# Estimates from a network trained on simulations for materials that may not exist

MgZrRh2 (P63/mmc), (10-12) surface by ML-r2SCAN -> vacuum work function 3.9 eV
glassy hafnium zinc oxide (Hf$_{0.77}$Zn$_{0.23}$O$_{1.77}$) by ML-r²SCAN+rVV10 (remark: a learned potential made the glass) -> density ρ 8.9 g/cm3
cubic Ir (Fm$\bar{3}$m), dilute Hf dopant by ML-r2SCAN -> solution enthalpy referenced to the pure solute element -2.5 eV
monoclinic Ba$_{2}$LaTaO$_{6}$ (P2$_{1}$/c), Zr on the La site (Zr$_{\mathrm{La}}$), at the defect's most favorable μ limit by ML-r²SCAN with HSE06 band edges (remark: further charges may be stable) -> defect formation energy E^f for a mid-gap Fermi level -1.2 eV
Ca3Hf2Al6Ge4O24 (Cmcm) by ML-PBEsol -> incompressibility 135 GPa
orthorhombic CaRh$_{5}$ (Imma) by ML-r2SCAN -> plasma frequency 4.8 eV
BaSnNb2O8 (C2/m) by ML-r2SCAN -> electron effective mass m* 1.9 m_e
a-Ga$_{0.8}$Ge$_{0.2}$O$_{1.16}$N$_{0.29}$ on a SiGe$_{3}$ substrate by ML-r²SCAN with hybrid band edges (remark: a learned potential made the glass; this method failed a lab check) -> electron barrier height 0.0 eV
Nd2TbPa3O12 (Fddd) by ML-HSE06 (remark: 4f levels left out) -> estimated bandgap 4.5 eV
monoclinic InGa$_{2}$CrS$_{6}$ (C2/c), Ga monovacancy (V$_{\mathrm{Ga}}$) by ML-HSE06 (remark: further charges may be stable) -> acceptor ionization energy (0/-1) 0.8 eV
glassy Ge-Te-Si (43 at.% Te and 6 at.% Si, balance Ge) by ML-r²SCAN+D3 (remark: a learned potential made the glass) -> ΔE$_{f}$ 0.1 eV atom⁻¹
V in Ru at 750 K by ML-r2SCAN -> segregation free energy at grain boundaries (ΔF$_{seg}$) -0.2 eV